Approximate values from a learned model for materials that may not exist (not calculations):

Compound	Space group	System	Theory	Remark	Result
TiTa6V	Pm-3	(221) surface	ML-RPBE	-	adsorption energy of CO by RPBE -2.76 eV
Ca4FeNbO8	Cmmm	(100) surface plane	ML-DFT (r2SCAN)	-	ionization potential 3.92 eV
Rb2GdNb2O7	Cmcm	(100) surface plane	ML-DFT (r2SCAN)	-	work function 1.78 eV
Rh3GeS4	Pm-3n	(211) surface	ML-RPBE	-	adsorption energy of CO by RPBE -1.26 eV
amorphous Mg–B–O–N (25.4 at.% Mg, 21.6 at.% B, 43.5 at.% O and 9.5 at.% N)	-	-	ML-r2SCAN with HSE06's shift	a learned potential made the glass; this method failed a lab check	estimated Tauc gap 5.31 eV
junction between ZnCdTe (Zn content 25%) and CdSTe (Te content 62.5%) on CdTe(001)	-	-	ML-HSE06 + spin-orbit coupling	this method failed a lab check	electron barrier from the first layer into the second -0.39 eV
ZrTiIn4Rh10	Fmmm	(111) surface plane	ML-RPBE	-	adsorption energy of CO by RPBE -1.99 eV
NaSc2AsSb2	R-3m	-	ML-PBEsol + spin-orbit coupling	-	resistivity at 300 K 38.9 μΩ cm